A fitted model's guesses for possibly hypothetical materials (not first-principles results):

Q: What does ML-HSE06 give for AlGdBa3O6 (R-3c)?
A: The electronic contribution to the dielectric constant is 3.76.

Task: estimate the ML-r2SCAN result for AgRhSe2 (R-3m).
Answer: ion-clamped dielectric constant (r²SCAN) 13.8

Q: What does ML-r2SCAN give for ZnSnGe2O7 (C2/c)?
A: The electronic contribution to the dielectric constant is 3.55.

Q: What does ML-r2SCAN give for CsCdZn2B2O6F (P-31c)?
A: The electronic contribution to the dielectric constant is 2.89.

Task: estimate the ML-r²SCAN and r²SCAN+rVV10 result for Cs2AsCrS4 (Fddd).
Answer: electronic contribution to the dielectric constant 4.12

Q: What does ML-r2SCAN give for MoCaON2 (P1)?
A: The electronic contribution to the dielectric constant is 9.4.

Task: estimate the ML-r2SCAN result for CdAg2SiO4 (P2_1).
Answer: ion-clamped dielectric constant (r²SCAN) 4.37

Q: What does ML-HSE06 give for Sr6InGe3BiS9 (C2/c)?
A: The electronic contribution to the dielectric constant is 6.89.

Q: What does ML-r2SCAN give for Cs2NaCoC6O6 (P2_1/c)?
A: The electronic contribution to the dielectric constant is 2.63.

Q: What does ML-r²SCAN+U and HSE06 give for Ca3Mn(SO4)2(OH)6·3H2O (P6_3/mmc)?
A: The electronic contribution to the dielectric constant is 2.61.

Task: estimate the ML-HSE06 result for Mn2SrP2 (I4/mmm).
Answer: electronic contribution to the dielectric constant 10.2

Task: estimate the ML-HSE06 result for AgBiC2O6 (C2/c).
Answer: electronic contribution to the dielectric constant 3.49